Machine-learning estimates, not calculations

Formula, Space group, System, Functional, Pair binding energy (positive if bound) for Ca_Al′ + K_i′ -> (Ca_Al–K_i)′′ [eV]
α-aluminum oxide, R-3c, Ca-K pair (Ca_Al–K_i), ML-hybrid DFT (HSE06), 0.2